Rough figures, taken from calculations and perturbed at random

Q: What does approximate HSE06 give for the C_O–S_O complex in α-quartz silicon(IV) oxide (remark: C_O–S_O(-1) has rearranged away from the named sites; C_O–S_O(-2) has rearranged away from the named sites)?
A: The (-/2-) double acceptor level above the valence band is 5.33 eV.

Task: estimate the approximate HSE06 result for In on Si's site next to interstitial O in diamond cubic Si (space group Fd-3m).
Answer: (0/-) acceptor level above the valence band 0.32 eV

Task: estimate the approximate HSE06 result for the Sr_Hf–Ta_Hf complex in ordered Hf0.5Zr0.5O2 (space group Pc, no. 7) (alloy in an ordered configuration) (remark: some electrons of Sr_Hf–Ta_Hf(-5) may be the host's own; Sr_Hf–Ta_Hf(-5) may not be converged).
Answer: (3-/5-) transition level above the valence band 5.47 eV

Task: estimate the approximate HSE06 result for Sc on Al's site next to a vacancy of Al in wurtzite AlN (space group P63mc) (remark: Sc_Al–v_Al can rearrange into a lower defect).
Answer: (0/-) acceptor level above the valence band 2.46 eV

Task: estimate the approximate HSE06 result for the N_O–Na_Zn complex in wurtzite zinc monoxide (remark: at or just beyond a band edge in HSE06).
Answer: (-/2-) double acceptor level above the valence band 2.91 eV

Q: What does approximate HSE06 give for the Ga_Ge–Si_Ge complex in rutile germanium(IV) oxide (space group P4_2/mnm, no. 136)?
A: The (+/0) donor level above the valence band is -0.09 eV.

Task: estimate the approximate HSE06 result for Hf on Al's site next to a vacancy of Al in θ-Al2O3 (space group C2/m).
Answer: (+/0) donor level above the valence band 1.2 eV

Q: What does approximate HSE06 give for Ti on Hf's site next to interstitial O in HfO2 (space group Pca21)?
A: The (2-/3-) triple acceptor level above the valence band is 4.13 eV.

Q: What does approximate HSE06 give for Zr on La's site next to a vacancy of O in hexagonal La2O3 (space group P-3m1)?
A: The (3+/2+) triple donor level above the valence band is 3.89 eV.

Task: estimate the approximate HSE06 result for P on Ge's site next to a vacancy of Si in zinc-blende SiGe (space group F-43m) (an ordered alloy) (remark: at or just beyond a band edge in HSE06).
Answer: (2-/3-) triple acceptor level above the valence band 1.53 eV

Q: What does approximate HSE06 give for the point defect Ca_Sn in rutile tin(IV) oxide (space group P4_2/mnm, no. 136)?
A: The (-/2-) double acceptor level above the valence band is 1.4 eV.

Task: estimate the approximate HSE06 result for the Bi_Ge–V_Ge complex in diamond-cubic germanium (space group Fd-3m, no. 227).
Answer: (0/-) acceptor level above the valence band 0.32 eV

Q: What does approximate HSE06 give for the P_N–Sc_Ga complex in wurtzite gallium mononitride (space group P6_3mc, no. 186) (remark: P_N–Sc_Ga(+6) can rearrange into a lower defect; P_N–Sc_Ga(+6) may not be converged)?
A: The (6+/+) transition level above the valence band is -0.15 eV.

Q: What does approximate HSE06 give for Ca on Zr's site next to Ta on Zr's site in monoclinic ZrO2 (space group P21/c)?
A: The (-/2-) double acceptor level above the valence band is 5.11 eV.

Q: What does approximate HSE06 give for the Al_Si–H_i complex in zircon-type hafnium(IV) silicate?
A: The (0/2-) transition level above the valence band is 5.11 eV.

Q: What does approximate HSE06 give for the point defect H_i in zincblende indium monophosphide (space group F-43m, no. 216)?
A: The (+/-) transition level above the valence band is 1.26 eV.